# ML estimates for real and hypothetical materials (not simulated directly)

Calculations on Pmmn Cu3Al(001) on Fm-3m KF(100) with ML-r²SCAN+rVV10 with HSE06 band edges (remark: this method failed a lab check) yield a ΦBn of 2.73 eV.
Calculations on an InTe(100) contact on AgInS2(110), coincidence cell 4 with ML-r²SCAN+rVV10 with HSE06 band edges (remark: this method failed a lab check) yield a ΦBn of 0.20 eV.
Calculations on a Pd7Se4(100) contact on hexagonal CdS(11-20) with ML-r²SCAN+rVV10 with HSE06 band edges (remark: this method failed a lab check) yield a ΦBn of 0.54 eV.
With ML-r²SCAN+rVV10 with HSE06 band edges, we obtain for Fm-3m Co2FeAl(110) on P-43m Cu3TaSe4(110), fit 2 (remark: this method failed a lab check) a ΦBn of 1.09 eV.